| compound | symmetry | method | least unscreened plasma energy over polarisations [eV] |
|---|---|---|---|
| ZrWRu | Imma | ML-r2SCAN meta-GGA | 3.83 |
| Mg2RhZn6 | P-3m1 | ML-r2SCAN meta-GGA | 5.24 |